| crystal | space group | theory | C11 [GPa] |
|---|---|---|---|
| monoclinic Ge5Sc6Te | C2/m | ML-r2SCAN+rVV10 | 145 |
| cubic Cl6K2Re | Fm-3m | ML-r2SCAN+rVV10 | 36 |
| hexagonal Bi2Hf6Pd | P-62m | ML-DFT (r2SCAN) | 203 |
| Cs3NiS2 | C2 | ML-DFT (r2SCAN) | 33 |
| Zr6Zn2Fe9Pt3Rh5 | Cm | ML-DFT (r2SCAN) | 250 |
| RaCaIn2F10 | I4/mmm | ML-DFT (r2SCAN) | 146 |
| cubic CuHfPb | F-43m | ML-DFT (r2SCAN) | 149 |
| tetragonal AlNi12Rh3Sn2Zr5 | I4/mcm | ML-DFT (r2SCAN) | 279 |